Machine-learning estimates, not calculations

At the ML-r²SCAN+rVV10 level, orthorhombic NiSi(001) covered by hexagonal Ta$_4$AlC$_3$(0001) shows a work of separation of 4.1 J/m².